Predictions of a model fitted to DFT (not simulated directly):

Q: What does ML-r2SCAN with spin–orbit coupling give for KCl2 (space group C2/m)?
A: The spin splitting ΔCB is 0.0 meV.